Estimated by a model fitted to DFT

cubic silicon carbide (F4̄3m), vacancy-assisted diffusion of substitutional iron on silicon sites, 3C, +1 charge state | ML-DFT (r2SCAN) | migration barrier 5.37 eV